A fitted model's guesses for real and hypothetical materials (not calculations):

formula	space group	system	theory	remark	result
CrPrO4	Cmcm	-	ML-hybrid DFT (HSE06)	4f levels left out	estimated VBM–CBM gap 2.2 eV
AlSi6GePt2C2(0001)	P63/mmc	-	ML-DFT (r2SCAN)	-	WF 4.8 eV
Ni2CuCo2FeSe2	F-43m	-	ML-DFT (r2SCAN)	-	rigidity modulus 32 GPa
PbHf0.75Sn0.25O3/SrSnO3 on Sr0.5Ca0.5HfO3(001)	-	-	an ML model of a dielectric-dependent hybrid+SOC	this method failed a lab check	E_v(PbHf0.75Sn0.25O3) - E_v(SrSnO3) 1.3 eV
Y2SrBaAs2S8	C2/m	-	ML-hybrid DFT (HSE06)	-	estimated VBM–CBM gap 2.3 eV
cubic K2CsSb	-	point defect Sn_Sb	ML-hybrid DFT (HSE06)	further charges may be stable	(0/+) defect level above the top of the valence band 0.4 eV
Cs2CrO4	Pnma	-	ML-DFT (r2SCAN)	without LO-TO splitting	ω_max(Γ) 944 1/cm
Ir	Fm-3m	dilute Ba impurity	ML-DFT (r2SCAN)	-	solution energy E_sol (elemental solute reference) 5.5 eV
a-Al–P–Se (16 at.% Al, 51 at.% P and 33 at.% Se)	-	-	ML-r2SCAN+rVV10	a learned potential made the glass	Young's modulus of elasticity 35 GPa
crystalline IrZn on top of a-HfO2	-	-	ML-DFT (r2SCAN)	a learned potential made the glass	unrelaxed interfacial separation energy per unit area 1.5 J/m2
TiTc(100) grown on Pd20Te7(10-11)	-	-	ML-r2SCAN+rVV10	this method failed a lab check	work of separation per unit area 4.1 J/m2
V2PSe10	P21212	evaluated at temperature T = 300 K	ML-r2SCAN+rVV10	-	phonon thermal conductivity of the isotopically pure crystal 1.0 W/mK
CdMgTeSe	R3m	point defect Pt_Mg, in the growth environment that most promotes this defect	ML-r2SCAN+rVV10 with HSE06 band edges	further charges may be stable	defect formation enthalpy with the Fermi energy at midgap 2.2 eV
CoMn2TaC	P1	-	ML-DFT (r2SCAN)	-	ΔH_f -0.1 eV per atom
a-Er0.7Sn0.3O1.65/4H-SiC interface	-	-	ML-r2SCAN with hybrid band edges	a learned potential made the glass; this method failed a lab check; 4f levels left out	conduction-band offset ΔE_c (Er0.7Sn0.3O1.65 minus 4H-SiC) -0.7 eV
I-42d ZnSiAs2(110) on R-3c LaAlO3(10-14)	-	-	ML-r2SCAN+rVV10	this method failed a lab check	work of separation per unit area 1.6 J/m2
Pt3Sn(111)/BeAl2O4(100) interface	-	-	ML-r2SCAN+rVV10 with HSE06 band edges	-	electron barrier height 5.6 eV
a-SiAlMgBOx (Si:Al:Mg:B = 42:35:12:11)	-	-	ML-r2SCAN with HSE06's shift	a learned potential made the glass; this method failed a lab check	estimated band gap energy by the Tauc method 6.4 eV
InPS4	I-4	point defect P_i	ML-hybrid DFT (HSE06)	further charges may be stable	(0/+) defect level above the top of the valence band 1.6 eV
BiAl2Ga3Sb4(10-14)	R3m	-	ML-r2SCAN+rVV10	-	surface energy 0.7 J/m2
Sn(100) on KCl(001) (rock salt structure)	-	-	ML-r2SCAN+rVV10 with HSE06 band edges	-	electron barrier height 3.2 eV
Si31C	Pbcm	point defect Br_i	an ML model of the study of a defect (r2SCAN, against HSE06's band edges, with one trapped carrier's self-interaction removed)	further charges may be stable	formation energy of the defect with the Fermi level at mid-gap, under growth conditions that favour it 3.6 eV
Li2VS6As	P-1	single As ↔ V site swap, charge: 0	ML-DFT (r2SCAN)	-	site-exchange energy for two neighboring atoms 1.1 eV
Sr3B2Te6(110)	C2/c	from the bulk band edges	ML-DFT (r2SCAN)	-	valence band maximum below the vacuum level 4.8 eV
TiZrN2	P4/nmm	-	ML-DFT (r2SCAN)	-	ΔH_f -1.9 eV per atom
Prussian blue analogue CsMnCrC6N6	-	point defect v_Cr (q = 0), under chromium-rich conditions	ML-DFT (r2SCAN)	-	ΔE_f 4.9 eV
Ti(B) alloy at 400 K	-	-	ML-DFT (r2SCAN)	-	grain boundary segregation free energy -0.5 eV
Ga(010)/K-terminated KMgF3(001) interface	-	-	ML-r2SCAN+rVV10 with HSE06 band edges	-	electron barrier height 5.6 eV
AlCu3LiSbO6	P65	-	ML-DFT (r2SCAN)	-	ΔH_f -1.6 eV per atom
a-Si–Sb–Te–Se (17 at.% Si, 10 at.% Sb, 43 at.% Te and 30 at.% Se)	-	-	ML-r2SCAN+D3	a learned potential made the glass	per-atom formation energy -0.1 eV per atom
WNb3NaBa3O14(0001)	P3	from the bulk band edges	ML-hybrid DFT (HSE06)	-	valence band maximum below the vacuum level 6.3 eV
amorphous Fe60Ni16P18C6	-	-	ML-DFT (r2SCAN)	a learned potential made the glass	ρ 7.2 g/cc